Source of all values: a machine-learned model estimating the named method's output, not calculations or measurements. Some random noise has been added.

The value we adopt for the surrogate HSE06 pair binding energy (neutral charge states, negative if unbound) of the Ni_Si substitutional defect immediately neighbouring one P atom in place of a host O atom in hafnon, HfSiO4 is 3.9 eV.
Density functional theory with surrogate HSE06 puts the pairwise binding energy for a vacancy left by a missing Si atom adjacent to one Li atom in place of a host Si atom in ZrSiO4 (I41/amd) (remark: all defects neutral) at 3.1 eV.
As for N at a site normally held by O directly beside substitutional B on the Al site in Al2O3 (C2/m), the neutral-pair binding energy (positive when the pair is more stable than its separate neutral parts) with surrogate HSE06 comes out at 0.7 eV.
The association energy (energy released on pairing, with all species neutral) obtained with surrogate HSE06 for the O interstitial with C occupying one F site as its nearest neighbour in CaF2 (Fm-3m) is 6.7 eV.
Applied to the nearest-neighbour configuration of Se occupying one As site and the Cr interstitial in zinc-blende GaAs (remark: all defects neutral), surrogate HSE06 gives the binding energy as about 0.5 eV.
Result for the product of a single Co interstitial falling into the V_Zn defect in zinc-blende ZnSe, surrogate HSE06 level, neutral-pair binding energy (positive when the pair is more stable than its separate neutral parts): about 4.1 eV.
Within surrogate HSE06, the binding energy (drop in energy from two distant neutral defects to one neutral pair) for one Ti atom in place of a host Al atom and a single Ge atom replacing Al side by side in LaAlO3 (R-3c) comes to about 0.5 eV.
For the nearest-neighbour configuration of Ta at an interstitial site and an interstitial Ni atom in In0.5Ga0.5As, with In and Ga in alternate (001) planes (the real alloy is mostly random), surrogate HSE06 gives the pair dissociation energy (energy needed to split the neutral pair into isolated neutral defects) as 1.08 eV.
The surrogate HSE06 pairwise binding energy for the defect formed when a vacancy on the Zn sublattice captures the Ti_i defect in crystalline InGaZnO4, with Ga and Zn ordered in rows (remark: all defects neutral) is 9.0 eV.
Density functional theory with surrogate HSE06 puts the neutral-pair binding energy for P occupying one Mo site and an added Li atom on top of the layer side by side in monolayer MoS2 at about 2.6 eV.
When the first-neighbour pair formed by substitutional Br on the As site and one Cu atom in an interstitial position in BAs is treated with surrogate HSE06, the neutral-pair binding energy is about 0.62 eV.
The complex binding energy (sum of the two neutral formation energies minus that of the neutral pair) obtained with surrogate HSE06 for a defect pair in bulk 2H-MoS2 with substitutional Cu on the Mo site next to a single B interstitial is 3.5 eV.
